Output of a DFT surrogate for materials that may not exist (not first-principles results):

Compound, Symmetry, Method, Remark, Highest phonon wavenumber at q = 0 (without LO–TO splitting) [cm^-1]
K3Y3In2Ge2Pt3O11, R-3, ML-DFT-r2SCAN, without LO-TO splitting, 783
rhombohedral barium zinc tungstate, No. 146, ML-r²SCANh, without LO-TO splitting, 833
rhombohedral Fr2RbVF6, No. 166, ML-r²SCAN+U, without LO-TO splitting, 522
cubic RuCu7, No. 225, ML-DFT-r2SCAN, without LO-TO splitting, 279
orthorhombic MgTa2S4, No. 58, ML-DFT-r2SCAN, without LO-TO splitting, 432
tetragonal Y2Ru3Sb2, No. 122, ML-DFT-r2SCAN, without LO-TO splitting, 240
tetragonal BaSi2O2(OH)2, No. 113, ML-r²SCAN+rVV10, without LO-TO splitting, 2211
orthorhombic BaSnGeSe3, No. 29, ML-r²SCAN+rVV10, without LO-TO splitting, 225
Ba3MnSb2O6, P-3m1, ML-r²SCAN+U, without LO-TO splitting, 614
rhombohedral LiHgPd2F9, No. 148, ML-DFT-r2SCAN, without LO-TO splitting, 555
cubic Ca3AsF3, No. 221, ML-DFT-r2SCAN, without LO-TO splitting, 313
monoclinic Lu4GeSe4, No. 12, ML-r²SCAN+rVV10, without LO-TO splitting, 211
monoclinic CaMgCu2Te4PbS, No. 15, ML-DFT-r2SCAN, without LO-TO splitting, 307
orthorhombic CsNaTb2MgZnSe6, No. 63, ML-DFT-r2SCAN, without LO-TO splitting, 279
orthorhombic Li6Sr3Nb2O11, No. 51, ML-DFT-r2SCAN, without LO-TO splitting, 800
CsNdO2, P63/mmc, ML-DFT-r2SCAN, without LO-TO splitting, 455
monoclinic PrPdSi2, No. 11, ML-DFT-r2SCAN, without LO-TO splitting, 408
rhombohedral Al7Si2Zr7, No. 160, ML-DFT-r2SCAN, without LO-TO splitting, 411
CdZrN2, P3m1, ML-DFT-r2SCAN, without LO-TO splitting, 657
orthorhombic Li3Nb2Zn3O11, No. 64, ML-DFT-r2SCAN, without LO-TO splitting, 939
MnCo2As, P4/nmm, ML-DFT-r2SCAN, without LO-TO splitting, 286
Cu2FeRh3O7, P-1, ML-PBEsol+U, without LO-TO splitting, 642
triclinic CrSb6Br2Cl, No. 1, ML-r²SCAN+rVV10, without LO-TO splitting, 261
monoclinic MgMo2O4, No. 8, ML-r²SCAN+U, without LO-TO splitting, 635
monoclinic Y4MgO7, No. 12, ML-DFT-r2SCAN, without LO-TO splitting, 662
cubic Mo3Rh3C, No. 227, ML-DFT-r2SCAN, without LO-TO splitting, 595
orthorhombic Sn2TiO6, No. 60, ML-r²SCANh, without LO-TO splitting, 800
TaVO5, Cc, ML-r²SCAN+U+rVV10, without LO-TO splitting, 1036
RbSbP2S6, P21, ML-DFT-r2SCAN, without LO-TO splitting, 633
triclinic KBi(IO3)3(OH), No. 2, ML-DFT-r2SCAN, without LO-TO splitting, 3126
rhombohedral AlGeTe3, No. 148, ML-DFT-r2SCAN, without LO-TO splitting, 311
Zn4Ta2O9, P-3c1, ML-DFT-r2SCAN, without LO-TO splitting, 796